Crystal; Symmetry; Case; Functional; Remark; Result
Ir4Sn3Ge; No. 6; -; ML-r²SCAN; -; bare plasma frequency ω_pl 5.3 eV
hexagonal TaSi2(0001)/rhombohedral Y2C(0001) interface; -; -; ML-r²SCAN+rVV10; this method failed a lab check; work of separation W_sep 3.0 J/m^2
K(110) on BeAl2O4(100) (olivine structure); -; -; ML-r²SCAN+rVV10 with HSE06 band edges; -; n-type barrier height 3.8 eV
Si-La-Ti-O-N glass (cation ratio Si:La:Ti = 43:43:14, N/(N+O) = 0.35); -; -; ML-r²SCAN; a learned potential made the glass; predicted bandgap with tail states 2.5 eV
SrRhBi; No. 155; (10-11) facet; ML-r²SCAN+rVV10; -; surface energy per unit area 0.8 J/m^2
Ni3PtSi4; Pm; -; ML-r²SCAN; -; bare plasma frequency ω_pl 4.8 eV
In-doped hcp-Co at 900 K; -; -; ML-r²SCAN; -; free energy of grain boundary segregation -0.6 eV
Pa4I15Br5; No. 155; -; ML-r²SCAN+rVV10; -; predicted band gap 1.3 eV
La7Hf2AlCuPt5; No. 166; -; ML-r²SCAN+rVV10; -; B_0 75 GPa
YSr2Rh; P4/mmm; Sr and Y on each other's sites, charge: 0; ML-r²SCAN; -; site-exchange energy for two neighboring atoms 0.4 eV
TaNi6In; P4/mmm; -; ML-r²SCAN; -; predicted band gap 0.0 eV
BaBPO5; No. 154; potassium substituting for barium (K_Ba); ML-DD-RSH-CAM; further charges may be stable; (−/0) CTL above the VBM 2.1 eV